According to ML-r2SCAN with HSE06 band edges, a Li-for-Zn substitution in ordered Mg0.25Hg0.25Zn0.5S (I-42m) (remark: further charges may be stable) has a transition level above valence band (0/-1) of 0.35 eV. At the ML-DD-RSH-CAM level, N on C's site in NaBC4N4 (Fd-3m) (remark: further charges may be stable) shows a transition level above valence band (0/-1) of 6.67 eV. According to ML-r2SCAN meta-GGA, amorphous 69.9SiO2-22.7Ta2O5-7.4MgO (mol%) (remark: a learned potential made the glass) has a formation energy of -2.93 eV/atom. At the ML-HSE06 hybrid DFT level, a Ce-for-Sr substitution in strontium selenide (Fm-3m) (remark: further charges may be stable) shows a transition level above valence band (+1/0) of 2.68 eV. According to ML-r2SCAN+rVV10, the (10-1) surface of Au4Sn2Bi5 (P2/m) has a work function of 4.26 eV. At the ML-r2SCAN+rVV10 with HSE06 band edges level, the tetragonal Ba4As2O(001)/trigonal GeO2(10-11) heterointerface shows a valence offset (film less substrate) of 4.59 eV. According to ML-r2SCAN+rVV10, monolayer h-BN on a HfSiS electrode has a unrelaxed work of separation of 0.28 J/m². At the ML-HSE06+SOC level, a ZnxCd1−xSe (x = 0.25)/In0.5Al0.4375Ga0.0625As heterostructure (substrate: ZnTe(001)) (remark: this method failed a lab check) shows a hole barrier from the first layer into the second of -0.67 eV. According to ML-r2SCAN meta-GGA, Cs5Ti5Al3Co2O20 (I-4) has an electron effective mass of 29 electron masses. At the ML-r2SCAN with HSE06's shift level, amorphous Ge20As15Se65 (remark: a learned potential made the glass; this method failed a lab check) shows a predicted Tauc gap of 1.72 eV. According to ML-r2SCAN meta-GGA, Al2 Ca1 O6 Zr1 (P-1) (remark: without LO-TO splitting) has a highest zone-center phonon of 837 cm⁻¹. According to ML-r2SCAN+U, Mg4Be4Ni3Sn2O13 (P21) has a shear modulus of 73 GPa. According to ML-r2SCAN meta-GGA, Tb1 U6 Zn1 (I4/mmm) has a shear modulus of 53 GPa. According to ML-r2SCAN meta-GGA, lanthanum tungsten nitride (Ama2) (remark: without LO-TO splitting) has a highest zone-center phonon of 960 cm⁻¹. According to ML-HSE06 hybrid DFT, In on the Se site in In2 Se3 Si1 (P-1) (remark: further charges may be stable) has a transition level above valence band (0/-1) of 0.81 eV. According to ML-HSE06+SOC, an InxAl1−xAs (x = 0.125)/In0.5Ga0.5As0.25P0.75 heterostructure (substrate: GaAs(001)) (remark: this method failed a lab check) has an electron barrier from the first layer into the second of -0.13 eV. At the ML-r2SCAN with HSE06 band edges level, interstitial O in Ba3 Mo1 O6 (P-1) (growth conditions most conducive to defect formation) (remark: further charges may be stable) shows a formation energy with Fermi level in mid gap of 1.46 eV. According to ML-HSE06 hybrid DFT, the (-213) face of C4 Co2 O25 S4 Te4 (P-1) (from the bulk band edges) has an ionization energy of 7.43 eV. At the ML-r2SCAN meta-GGA level, Cu and Au on each other's sites in Ba2CuAu (Pmc21) (charge: 0) shows an energy to exchange two nearby atoms of 0.18 eV. At the ML-r2SCAN and r2SCAN+rVV10 level, Bi4 F2 O6 Rb4 Se1 (I4/mmm) shows an electronic permittivity of 5.14. At the ML-r2SCAN+rVV10 level, monolayer ZrS3 on NiSi2(111) shows a unrelaxed work of separation of 0.37 J/m². According to ML-r2SCAN+rVV10 with HSE06 band edges, P213 RhSi(110) on R-3m LaSb5O12(10-14) (remark: this method failed a lab check) has an electron barrier of 1.36 eV. According to ML-HSE06 hybrid DFT, an O vacancy in α-hafnium tungstate (remark: further charges may be stable) has a transition level above valence band (+1/0) of 4.39 eV. According to ML-r2SCAN+rVV10 with HSE06 band edges, Fd-3m LaRu2(110) on C2/m Ga2O3(100) (remark: this method failed a lab check) has an electron barrier of 0.09 eV. At the ML-HSE06 hybrid DFT level, Bi1 O3 Y1 (Pnma) shows a formation energy of -2.36 eV per atom. According to ML-r2SCAN meta-GGA, Hg solute in Ag at 500 K has a free energy of segregation to grain boundaries of -0.14 eV. At the ML-r2SCAN meta-GGA level, the (001) face of ordered PbTe0.5S1.5 (I-4) shows a surface energy of 0.20 J/m². According to ML-r2SCAN+U, Cu2 F8 Pu1 (I222) has a formation energy of -2.75 eV per atom. At the ML-DD-RSH-CAM level, N on O's site in YBO2Se (Cmc21) (remark: further charges may be stable) shows a transition level above valence band (0/-1) of 0.76 eV. At the ML-r2SCAN+rVV10 with HSE06 band edges level, a Fe(110) coating on Sr-terminated SrZrO3(101) shows an electron barrier of 1.34 eV. At the ML-r2SCAN meta-GGA level, amorphous 79P2O5-21Al2O3 (mol%) (remark: a learned potential made the glass) shows a static dielectric constant of 4.56. According to ML-r2SCAN meta-GGA, Sn3Ir on amorphous HfSiO4 (remark: a learned potential made the glass; this method failed a lab check) has an effective work function of 4.44 eV.